Compound, Symmetry, Functional, Mean longitudinal polar phonon [meV]
Sn2K2O3, "R-3m, #166", ML-DFT (r2SCAN), 45.1
ordered Mg0.5Zn0.5ZrGeO5, "P2/c, #13", ML-DFT (r2SCAN), 69.6
MgCaSrN2, "I4mm, #107", ML-DFT (r2SCAN), 49.5
GaAuSeO6, "P-31c, #163", ML-DFT (r2SCAN), 62.7
Pb3CaTe4, "R-3m, #166", ML-DFT (r2SCAN), 14.0
CaGe5Mo2O16, "P-31m, #162", ML-DFT (r2SCAN), 62.1
SrPtTeO6, P312, ML-DFT (r2SCAN), 47.3
Sr2MgTe3, "R-3m, #166", ML-r2SCAN+rVV10 and r2SCAN, 21.9
SbPO5, P212121, ML-DFT (r2SCAN), 74.9
Tl3V(O2)4, I-42m, ML-DFT (r2SCAN), 34.2
CsIO3, "R3c, #161", ML-DFT (r2SCAN), 28.2
ordered Mg0.25Zn0.75O, "Pmn21, #31", ML-DFT (r2SCAN), 72.8
NiLaAsO, "P4/nmm, #129", ML-DFT (r2SCAN), 38.1
BeBa2As2, "Ibam, #72", ML-r2SCAN+rVV10 and r2SCAN, 22.4
KNH2SO3, "P21/c, #14", ML-DFT (r2SCAN), 37.4
ordered Sn0.25Si0.75O2, "Immm, #71", ML-DFT (r2SCAN), 96.7